crystal & case & theory & solution enthalpy referenced to the pure solute element [eV] \\
\hline
Pd & dilute limit of Fe doping & ML-r2SCAN meta-GGA & -0.81 \\